Crystal  Symmetry  Case  Theory  Remark  Result
monoclinic ScBi2Te4Cl  C2/m, no. 12  -  ML-r2SCAN+rVV10  -  predicted band gap 1.02 eV
a-SiO2/a-HfO2 interface with La–Tb oxide interlayer (cation ratio 50:50)  -  -  ML-r²SCAN  a learned potential made the glass; this method failed a lab check; the HfO2 is largely crystalline  ΔVth -0.539 V
Li4MgGe  P6/mmm  (10-10) surface  ML-r²SCAN  -  work function φ 2.63 eV
amorphous Pr0.5Ga0.5O0.91N0.39 on GaN  -  -  ML-r2SCAN with hybrid band edges  a learned potential made the glass; this method failed a lab check; 4f levels left out  CBO (Pr0.5Ga0.5O0.91N0.39 relative to GaN) 0.80 eV